However they are worded, all statements below give machine-learned estimates of the named method's results, not calculations or measurements. Some random noise has been added.

The relaxed adhesion energy (work per area to split the interface, minimized over which surface keeps the impurity) for the Rh(001)/IrO2(100) (rutile structure) stack with Al at a coverage of 0.75 ML between the layers (remark: not checked against measurements), according to ML-r2SCAN, is 3.1 J/m².
Using ML-r2SCAN, we find that the relaxed separation energy per unit area for the Cu(111)/HfGeO4(001) (scheelite structure) interface with O at a coverage of 1/4 ML (remark: not checked against measurements) is 0.95 J/m2.
Entry for an extra H atom between lattice sites immediately neighbouring Fe occupying one Ge site in SiGe (F-43m): ML-HSE06 binding energy (neutral pair relative to its separate neutral parts, positive if bound) = 2.2 eV.
Method: ML-r2SCAN+rVV10; property: relaxed separation energy per unit area; structure: the TiAl(101)/ZrO2(210) (polar orthorhombic hafnia structure) interface after the addition of Cl at a coverage of 0.25 ML (remark: this method failed a lab check: a work of adhesion's change between two substrates); value: 0.5 J/m2.
Our ML-r2SCAN estimate of the relaxed work of adhesion for Cu(111) on B2O3(01-11) (trigonal boria structure) with S at an areal density of 5.1 nm^-2 between them (remark: not checked against measurements) is 0.05 J/m².
At the ML-r2SCAN level, the segregation energy (dopant energy at the best interface site minus that inside the semiconductor) for a single F interstitial sitting between the Er5Si3 (Mn5Si3 type) film and the Si(001) surface (remark: an idealized interface) is -3.2 eV.
Our ML-HSE06 estimate of the pair stabilization energy (energy saved by combining two neutral defects into a neutral complex) for an interstitial Fe atom and Y on a host lattice site in adjacent positions in the diamond lattice is 7.0 eV.
Result for an extra Sc atom between lattice sites sitting between the Yb (fcc) film and the SiGe(001) surface (remark: an idealized interface), ML-r2SCAN level, segregation energy (dopant energy at the best interface site minus that inside the semiconductor): about -1.3 eV.
